Cd₃Ga₂P₄ [C2/c] / ML-HSE06 hybrid DFT / predicted band gap: 1.1 eV
TmSc₃O₆ [Ibca] / ML-r²SCAN+U / shear modulus: 82 GPa
KAlSnO₄ [Pnma] / ML-r2SCAN meta-GGA / formation energy: -2.4 eV per atom
Ba₄NiO₆ (011̄2) [R3̄c], from the bulk band edges / ML-HSE06 hybrid DFT / ionization energy: 2.8 eV